Surrogate-model predictions for materials that may not exist (not first-principles results)

## K3NaOsP14 (P1, triclinic)
ML-r2SCAN meta-GGA results
estimated bandgap energy: 1.71 eV

## Ti3Sn7O20 (Cmmm, orthorhombic), F_O, defect formation energy minimized over growth conditions
ML-r2SCAN with HSE06 band edges results
remark: further charges may be stable
E_form (E_F at midgap): -0.72 eV